Learned estimates of DFT results for real and hypothetical materials (not first-principles results).

We ran ML-r2SCAN on Nb4SnC2As (P-6m2) and found that its elastic constant C12 is 112 GPa.
We ran ML-r2SCAN on ErCo4Al8 (I4/mmm) and found that its elastic constant C12 is 59 GPa.
We ran ML-r2SCAN on ZrTiNi2Co2Al2 (P-4m2) and found that its elastic constant C12 is 70 GPa.
When C5H9NO3S (P-1) is calculated with ML-r2SCAN, the elastic constant C12 is 10 GPa.
When Sr5AgSi2 (I4/mcm) is calculated with ML-r2SCAN, the elastic constant C12 is 19 GPa.
When Ca2Cu3In (R-3m) is calculated with ML-r2SCAN, the elastic constant C12 is 42 GPa.
When C10H8N4S (P3221) is calculated with ML-r2SCAN+rVV10, the elastic constant C12 is 10 GPa.
We ran ML-r2SCAN+rVV10 on CaAs2 (P21/m) and found that its elastic constant C12 is 34 GPa.
When CaMg6Zn3 (P63mc) is calculated with ML-r2SCAN, the elastic constant C12 is 28 GPa.
When V5GeCo4 (P4/mmm) is calculated with ML-r2SCAN, the elastic constant C12 is 129 GPa.
We ran ML-r2SCAN on SrMn(PO3)2 (C2/c) and found that its elastic constant C12 is 53 GPa.
When CsFe2Al9 (P6/mmm) is calculated with ML-r2SCAN, the elastic constant C12 is 49 GPa.
When AlNiSn (Pnma) is calculated with ML-r2SCAN, the elastic constant C12 is 73 GPa.
We ran ML-r2SCAN on La6ScFeBi4O6 (P-62m) and found that its elastic constant C12 is 55 GPa.
We ran ML-r2SCAN on Ca6Y8Ti3Ge (P3) and found that its elastic constant C12 is 21 GPa.
We ran ML-r2SCAN+U on CaBCrMoO6 (Pc) and found that its elastic constant C12 is 146 GPa.